Machine-learning estimates, not calculations

compound	functional	remark	ideal work of separation [J/m²]
CuPd (110) coating on ZrO2-terminated BaZrO₃ (001) (cubic perovskite type)	estimated r²SCAN+rVV10	this method failed a lab check: a work of adhesion's change between two substrates	1.4